Estimated by a model fitted to DFT

1. cubic NbN(100) grown on monoclinic Ni₃Sn₄(001): ML-predicted r2SCAN+rVV10 separation work 1.7 J/m2
2. Fm-3m Pt(100) on Pm-3m TiRu(110): ML-predicted r2SCAN+rVV10 separation work 5.5 J/m2